Surrogate-model predictions

Calculations on phosphorus replacing silicon paired with the vanadium interstitial in β-Si3N4 with estimated HSE06 yield a binding energy of the complex (energy cost of separating the pair) for (P_Si–vanadium_i)′ formed from P_Si′ + vanadium_i× of 2.69 eV.
With ML-estimated HSE06, we obtain for indium replacing zirconium paired with phosphorus replacing oxygen in monoclinic ZrO2 a binding energy of the complex (energy cost of separating the pair) for (In_Zr–P_O)•••• formed from In_Zr′ + P_O••••• of 1.78 eV.
With ML-predicted HSE06, we obtain for calcium replacing cadmium paired with the nickel interstitial in sphalerite-type CdTe a binding energy of the complex (energy cost of separating the pair) for (Ca_Cd–Ni_i)× formed from Ca_Cd× + Ni_i× of 0.14 eV.
Calculations on tantalum replacing aluminum paired with the chromium interstitial in 2H-AlN with surrogate HSE06 yield a binding energy of the complex (energy cost of separating the pair) for (Ta_Al–Cr_i)•••• formed from Ta_Al•• + Cr_i•• of -1.73 eV.
With estimated HSE06, we obtain for calcium replacing gallium paired with the hydrogen interstitial in zinc blende GaAs (space group #216) a binding energy of the complex (energy cost of separating the pair) for neutral pair from neutral constituents of 2.14 eV.
Calculations on fluorine replacing oxygen paired with the manganese interstitial in m-HfO2 with ML-predicted HSE06 yield a binding energy of the complex (energy cost of separating the pair) for (F_O–Mn_i)′′ formed from F_O′ + Mn_i′ of 0.94 eV.
Calculations on aluminum replacing zinc paired with hafnium replacing zinc in wurtzite ZnO with ML-HSE06 yield a binding energy of the complex (energy cost of separating the pair) for neutral pair from neutral constituents of -0.87 eV.
With surrogate HSE06, we obtain for gallium replacing magnesium paired with the vanadium interstitial in B1 MgO a binding energy of the complex (energy cost of separating the pair) for (Ga_Mg–vanadium_i)′ formed from Ga_Mg′ + vanadium_i× of 1.18 eV.
Calculations on Br on S's site next to Si on S's site in 2H-MoS2 (space group P63/mmc) with ML-predicted HSE06 yield a binding energy of the complex (energy cost of separating the pair) for (Br_S–Si_S)• formed from Br_S• + Si_S× of 0.07 eV.
Calculations on F on O's site next to Ge on Ti's site in rutile TiO2 (space group P42/mnm) with estimated HSE06 yield a binding energy of the complex (energy cost of separating the pair) for (F_O–Ge_Ti)× formed from F_O× + Ge_Ti× of -0.01 eV.
With ML-predicted HSE06, we obtain for iron replacing gallium paired with antimony replacing gallium in wurtzite GaN a binding energy of the complex (energy cost of separating the pair) for (Fe_Ga–Sb_Ga)•• formed from Fe_Ga× + Sb_Ga•• of 0.02 eV.
Calculations on aluminum replacing zinc paired with silicon replacing zinc in zinc blende ZnSe with ML-estimated HSE06 yield a binding energy of the complex (energy cost of separating the pair) for neutral pair from neutral constituents of 0.23 eV.
With estimated HSE06, we obtain for beryllium replacing aluminum paired with chlorine replacing arsenic in zinc blende AlAs (space group #216) a binding energy of the complex (energy cost of separating the pair) for EF at midgap of 1.19 eV.
With surrogate HSE06, we obtain for aluminum replacing silicon paired with sodium replacing silicon in quartz (SiO2) (space group #154) a binding energy of the complex (energy cost of separating the pair) for (Al_Si–Na_Si)′′ formed from Al_Si′ + Na_Si′ of 0.22 eV.
With surrogate HSE06, we obtain for lanthanum replacing germanium paired with the germanium vacancy in tetragonal GeO2 a binding energy of the complex (energy cost of separating the pair) for (La_Ge–V_Ge)′′ formed from La_Ge′ + V_Ge′ of 1.78 eV.
With ML-predicted HSE06, we obtain for aluminum replacing indium paired with silicon replacing indium in zinc blende InP (space group #216) a binding energy of the complex (energy cost of separating the pair) for neutral pair from neutral constituents of -0.06 eV.